All results below come from a machine-learned surrogate that estimates what the named method would give; none is a calculation or measurement. Some random noise has been added.

Q: What is the surrogate HSE06 binding energy (separated minus paired, all defects neutral) for Cr on the Ge sublattice and a single C interstitial in adjacent positions in the germanium lattice? A: 2.52 eV.
Note that the surrogate r2SCAN film-substrate work of separation (including relaxation, with the impurity remaining on the surface where it is more stable) for Ta(110) bonded to HfO2(-111) (baddeleyite structure) with a sheet density of 4.6e14 B atoms per cm² in between (remark: not checked against measurements) is 1.4 J/m2.
Method: surrogate HSE06; property: neutral-pair binding energy; structure: the Cu_Ga substitutional defect and a single Ga vacancy side by side in GaN; value: 0.9 eV.
For an interstitial C atom trapped by a dopant-vacancy complex of composition B4V in silicon, surrogate HSE06 gives the attachment energy (one extra neutral interstitial joining a neutral cluster, positive if bound) as 2.7 eV.
Evaluating the pair stabilization energy (energy saved by combining two neutral defects into a neutral complex) for a complex of Sc substituting for Ge and Ag occupying one Si site at nearest-neighbour separation in SiGe, ordered as zinc blende (the real alloy is random) with surrogate HSE06 gives 1.9 eV.
We consider a defect pair in SiGe with a single Li interstitial next to one W atom in place of a host Si atom, for which the surrogate HSE06 complex binding energy (sum of the two neutral formation energies minus that of the neutral pair) is about 1.7 eV.
The relaxed adhesion energy (work per area to split the interface, minimized over which surface keeps the impurity) obtained with surrogate r2SCAN+rVV10 for a layer of Pt3Sn(111) on a substrate of litharge-type PbO(001) with O impurities at 6.3e14 cm⁻² sandwiched between them (remark: this method failed a lab check: a work of adhesion's change between two substrates) is 0.8 J/m2.
System: one Ni atom in an interstitial position attached to the AsV complex in Si; functional: surrogate HSE06; attachment energy (one extra neutral interstitial joining a neutral cluster, positive if bound): 3.7 eV.
For a pair of adjacent defects in germanium comprising the Cr-on-Ge substitution and the Mn interstitial, the neutral binding energy (referenced to the two isolated neutral defects, positive if pairing is favoured) expected from surrogate HSE06 is 2.22 eV.
The surrogate r2SCAN number for the film-substrate work of separation (including relaxation, with the impurity remaining on the surface where it is more stable) of the Pt(111)/MgO(110) (rock salt structure) junction incorporating Si at 3/4 monolayer coverage (remark: not checked against measurements) is about 0.78 J/m2.
